Within ML-DFT-r2SCAN, PdTe4S5 [P42/m] (temperature: 300) is found to have an isotopically pure average lattice thermal conductivity at 300 K (r2SCAN, BTE) of 1.54 W/m-K.
Al₂₇BiP₂₆ [No. 216] was studied in ML-DFT-r2SCAN, where its isotopically pure average lattice thermal conductivity at 300 K (r2SCAN, BTE) equals 41 W/m-K.